{"compound": "ScPt3 in contact with β-Ga2O3(001)", "method": "ML-r²SCAN with HSE06 band edges", "remark": "this method failed a lab check", "electron barrier [eV]": 0.26}
{"compound": "Ga(010) on top of KCl(110)", "method": "ML-r²SCAN+rVV10 with HSE06 band edges", "electron barrier [eV]": 2.83}
{"compound": "Ag2 Ca1 S7 Se4 Si4", "space_group": "P-1", "method": "ML-r²SCAN+rVV10", "hole mass [m_e]": 2.55}
{"compound": "amorphous Ta59La25Bi11Si5 oxide", "method": "ML-r²SCAN+rVV10", "remark": "a learned potential made the glass", "formation energy [eV/atom]": -3.11}